C$_5$H$_{12}$CuIN$_2$Se (P2, #3); ML-r²SCAN+rVV10; B/G: 2.17
TlY$_4$Se$_2$S (P2/m, #10); ML-DFT (r2SCAN); B/G: 1.75
Rh$_3$Hg$_2$Cu$_6$Al$_{29}$ (P4/mnc, #128); ML-DFT (r2SCAN); B/G: 1.87
Hf$_2$SeS$_3$ (R-3m, #166); ML-r²SCAN+rVV10; B/G: 1.61
SnCu$_4$Au (F-43m, #216); ML-DFT (r2SCAN); B/G: 4.13
Mg$_2$Tb$_4$Ac$_6$Ba$_3$ (P6$_3$/mmc, #194); ML-DFT (r2SCAN); B/G: 1.60
Al$_6$PdRu$_5$ (Cmmm, #65); ML-DFT (r2SCAN); B/G: 1.81
Ba2Cu4USe6 (P21/c); ML-DFT (r2SCAN); B/G: 1.96
C$_{12}$H$_{11}$IN$_2$S (Cc, #9); ML-DFT (r2SCAN); B/G: 2.64
Mg2Au9O13 (C2/m); ML-r²SCAN+U; B/G: 3.67
ScMg2AuPd (I4mm); ML-DFT (r2SCAN); B/G: 2.85
FeNiZnYO$_6$ (Cm, #8); ML-r²SCAN+U; B/G: 2.50
CuCo$_6$Sc$_{12}$ (Im-3, #204); ML-DFT (r2SCAN); B/G: 2.60
Ru$_4$FeSi (P-6m2, #187); ML-DFT (r2SCAN); B/G: 2.14
EuKAs$_2$O$_7$ (P2$_1$/c, #14); ML-DFT (r2SCAN); B/G: 1.71
Bi$_6$Te$_9$Ir$_6$Pd$_{10}$ (Pmmm, #47); ML-r²SCAN+rVV10; B/G: 3.05
Mo$_6$Nb$_2$TaSe$_{12}$ (C2/m, #12); ML-DFT (r2SCAN); B/G: 1.62
Pt$_3$Pd$_3$Al$_{10}$La$_3$Sr$_2$ (P-3m1, #164); ML-DFT (r2SCAN); B/G: 2.02
Pd$_3$FeEu$_9$LaSr$_3$ (R3m, #160); ML-r²SCAN+rVV10; B/G: 2.00
Pt$_2$Zn (Pa-3, #205); ML-DFT (r2SCAN); B/G: 3.24
Hf4MnCo (P4/mmm); ML-DFT (r2SCAN); B/G: 1.98
Ni$_6$CrTi$_2$Mg$_3$Te$_6$Se$_6$ (Cmm2, #35); ML-DFT (r2SCAN); B/G: 2.09
Pt$_8$Ga$_2$In$_2$Al$_3$Tb (F-43m, #216); ML-DFT (r2SCAN); B/G: 2.92
HfRb$_8$S$_4$ (F-43m, #216); ML-r²SCAN+rVV10; B/G: 3.05